| Crystal | Symmetry | Functional | Predicted band gap [eV] |
|---|---|---|---|
| CsInTe2 | I-4m2, no. 119 | ML-r2SCAN+rVV10 | 1.1 |
| C5H6N3NaO7 | Fdd2 | ML-r2SCAN+rVV10 | 3.3 |